According to ML-DFT (r2SCAN), an isolated Ti solute atom in Pd (Fm$\bar{3}$m, cubic) has a solution energy relative to the elemental solute of -3.23 eV.

At the ML-DFT (r2SCAN) level, an isolated Ni solute atom in Re (P6$_3$/mmc, hexagonal) shows a solution energy relative to the elemental solute of 0.17 eV.